## Fe4CoIr3 in Im-3m, No. 229, (110) facet
ML-r2SCAN results
energy of adsorption of CO (r²SCAN meta-GGA): -2.05 eV

## YAl3C3 in P-31m, No. 162, (11-21) facet
an ML model of the study of adsorption in HSE06+D4 (starting from r2SCAN's structures) results
CO adsorption energy (HSE06+D4): -1.97 eV

## Nd5V2O12 in Amm2, No. 38, (131) facet
an ML model of the study of adsorption in HSE06+D4 (starting from r2SCAN's structures) results
ΔE_F* (HSE06+D4): -1.08 eV

## Ni4Zn5As4 in P-43m, No. 215, (100) facet
an ML model of the study of adsorption in HSE06+D4 (starting from r2SCAN's structures) results
CO adsorption energy (HSE06+D4): -1.55 eV

## V3Ga2B in P4_132, No. 213, (110) facet
an ML model of the study of adsorption in HSE06 (starting from r2SCAN's structures) results
ΔE_ads(CO) at the HSE06 level: -2.32 eV

## Nb3Rh in R-3m, No. 166, (01-12) facet
ML-r2SCAN results
fluorine adsorption energy calculated with the r²SCAN functional: -2.31 eV

## LaInSi2Se6 in Pm, No. 6, (11-1) facet
ML-RPBE results
RPBE-calculated nitrogen adsorption energy ΔE_N*: 1.18 eV

## Ba2Ni2GeSb in Cmc2_1, No. 36, (010) facet
ML-RPBE results
RPBE-calculated hydrogen adsorption energy ΔE_H*: -0.17 eV

## RuCu4 in Fmmm, No. 69, (001) facet
ML-RPBE results
RPBE-calculated oxygen adsorption energy ΔE_O*: 0.74 eV

## NiBi2 in I4/m, No. 87, (001) facet
ML-RPBE results
RPBE-calculated chlorine adsorption energy ΔE_Cl*: -0.29 eV

## Ta3In7Te2 in P-3, (02-21) surface
ML-RPBE results
RPBE-calculated hydrogen adsorption energy ΔE_H*: -0.26 eV

## GaCu in P6_3/mmc, No. 194, (10-10) facet
ML-r2SCAN results
hydrogen adsorption energy calculated with the r²SCAN functional: 0.01 eV